Rough figures, taken from calculations and perturbed at random

crystal & symmetry & case & theory & remark & result \\
\hline
bixbyite In2O3 & Ia-3 & N on O's site next to Zn on In's site & approximate HSE06 & at or just beyond a band edge in HSE06 & (-/2-) defect level above the top of the valence band 2.31 eV \\
MgO & Fm-3m & Na on Mg's site next to interstitial H & approximate HSE06 & - & (0/2-) defect level above the top of the valence band 4.94 eV \\
4H-silicon carbide & - & V_Si–V_Si pair & approximate HSE06 & v_Si–v_Si(-3) can rearrange into a lower defect; the host may rearrange around v_Si–v_Si(-3); v_Si–v_Si(-4) can rearrange into a lower defect; v_Si–v_Si(-4) may not be converged & (3-/4-) defect level above the top of the valence band 2.54 eV \\
IGZO & P2/m & V_Zn–V_Zn pair, an ordered alloy & approximate HSE06 & v_Zn–v_Zn can rearrange into a lower defect & (-/3-) defect level above the top of the valence band 2.03 eV \\
low quartz (silica) & - & Kᵢ–C_O pair & approximate HSE06 & - & (+/0) defect level above the top of the valence band 3.13 eV \\
2H-tungsten disulfide & - & Ta_W–N_S pair & approximate HSE06 & - & (-/2-) defect level above the top of the valence band 0.95 eV \\
ferroelectric orthorhombic hafnium oxide & - & Ta_Hf–C_O pair & approximate HSE06 & some electrons of C_O–Ta_Hf(-5) may be the host's own; C_O–Ta_Hf(-5) may not be converged & (3-/5-) defect level above the top of the valence band 5.99 eV \\
monoclinic ZrO2 & P21/c & Ti on Zr's site & approximate HSE06 & - & (-/2-) defect level above the top of the valence band 5.14 eV \\
α-Al2O3 & R-3c & C on Al's site next to Zr on Al's site & approximate HSE06 & C_Al–Zr_Al(-3) has rearranged away from the named sites; the host may rearrange around C_Al–Zr_Al(-3); C_Al–Zr_Al(-4) has rearranged away from the named sites; the host may rearrange around C_Al–Zr_Al(-4) & (3-/4-) defect level above the top of the valence band 6.23 eV \\
boron nitride & F4̄3m & Hᵢ–V_N pair & approximate HSE06 & v_N–H_i can rearrange into a lower defect & (+/0) defect level above the top of the valence band 3.28 eV \\
zinc-blende gallium phosphide & F4̄3m & V_P–Mg_Ga pair & approximate HSE06 & - & (0/-) defect level above the top of the valence band 1.11 eV \\
cubic yttrium oxide & Ia3̄ & Oᵢ–Oᵢ pair & approximate HSE06 & - & (+/0) defect level above the top of the valence band 1.22 eV \\